Machine-learning estimates, not calculations

According to estimated HSE06 hybrid DFT, a Fe–Co defect pair (Fe(Hf)–Coᵢ) in hafnia (HfO₂) (space group Pca2₁) has a binding energy (positive if they attract) (Fe_Hf(-2) + Co_i(0) → Fe_Hf–Co_i(-2)) of 0.73 eV.
At the ML-predicted HSE06 hybrid DFT level, a Zn–O defect pair (Zn(Si)–Oᵢ) in quartz (silica) (space group P3₂21) shows a binding energy (positive if they attract) (Zn_Si(+1) + O_i(+1) → Zn_Si–O_i(+2)) of 1.91 eV.
At the surrogate HSE06 hybrid DFT level, Ga on O's site next to Ti on Be's site in wurtzite BeO (space group P63mc) shows a binding energy (positive if they attract) (Ga_O(-1) + Ti_Be(+1) → Ga_O–Ti_Be(0)) of 3.15 eV.
At the surrogate HSE06 hybrid DFT level, a complex of substitutional Zn on the B site and substitutional In on the B site in hexagonal boron nitride shows a binding energy (positive if they attract) (between neutral defects) of 0.49 eV.